Estimated by a model fitted to DFT

monoclinic ZrO2 (P21/c), beryllium interstitial paired with an iron atom at an interstitial site by ML-estimated HSE06 (remark: shallow levels aren't counted) => charge transition level (+5/+4) below the conduction band minimum 4 eV
3C-SiC, first-neighbour pair formed by Be at a site normally held by Si and Ge occupying one Si site by estimated HSE06 (remark: shallow levels aren't counted) => CBM-referenced depth of ε(-1/-2) 0.94 eV
α-quartz GeO2, Ca on Ge's site next to Ta on Ge's site by ML-HSE06 (remark: shallow levels aren't counted) => charge transition level (+1/0) below the conduction band minimum 3.7 eV
bulk 2H-WS2, yttrium on the tungsten site paired with zirconium on the tungsten site by estimated HSE06 (remark: shallow levels aren't counted) => transition level below conduction band (-2/-3) 0.23 eV